Machine-learning estimates for possibly hypothetical materials (not calculations)

[ML-HSE06 with spin–orbit coupling] interface of In0.625Ga0.375As with In0.8125Ga0.1875P, coherently strained to (001)-oriented In0.125Al0.875As (remark: this method failed a lab check): electron barrier from the first layer into the second = 0.4 eV